Surrogate-model predictions

Within ML-predicted r2SCAN+rVV10, the orthorhombic Pd3S(001)/cubic LaMg2(100) interface is found to have an interface separation energy of 3.51 J m⁻².